Surrogate-model predictions

formula  functional  remark  result
Al (110) on NdGaO₃ (001)  ML-r2SCAN+rVV10  this method failed a lab check: work of separation  work per unit area to separate the interface into two free surfaces 1.88 J/m2
Fd-3m ZrW2(100) on Fm-3m VN(100)  ML-r2SCAN+rVV10  -  work per unit area to separate the interface into two free surfaces 3.3 J/m2
TiAlN₂ (001) [rock salt (100)] on InSb (100)  ML-r2SCAN+rVV10  this method failed a lab check: work of separation  work per unit area to separate the interface into two free surfaces 1.17 J/m2
P63/mmc C(0001) on Cmmm Nb5B6(010)  ML-r2SCAN+rVV10  -  work per unit area to separate the interface into two free surfaces 1.6 J/m2
Ag (111) on Sm₂O₂S (0001)  ML-r2SCAN+rVV10  this method failed a lab check: work of separation  work per unit area to separate the interface into two free surfaces 0.65 J/m2
Pt₂Si (112) on PtAl (110)  ML-r2SCAN+rVV10  -  work per unit area to separate the interface into two free surfaces 3.16 J/m2
CaH₂ (001) on CaIn₂P₂ (0001)  ML-r2SCAN+rVV10  -  work per unit area to separate the interface into two free surfaces 1.06 J/m2
Pm-3m Ti3AlC(100) on Cmcm ZrSi2(010)  ML-r2SCAN+rVV10  -  work per unit area to separate the interface into two free surfaces 4.1 J/m2
Tl (0001) coating on Si₂N₂O (010) (sinoite type)  ML-r2SCAN+rVV10  this method failed its lab check  reversible work per unit area to separate the interface into two free surfaces 0.76 J/m2
Cr(110) on ThO2(111) (fluorite structure)  ML-r2SCAN+rVV10  this method failed a lab check: a work of adhesion's change between two substrates  reversible work per unit area to separate the interface into two free surfaces 1.75 J/m2
IrGe (001) on Au (110)  ML-r2SCAN+rVV10  -  work per unit area to separate the interface into two free surfaces 2.28 J/m2
Ac (100) on monoclinic HfZrO₄ (001) [ferroelectric hafnia (100)]  ML-r2SCAN+rVV10  this method failed a lab check: work of separation  work per unit area to separate the interface into two free surfaces 1.66 J/m2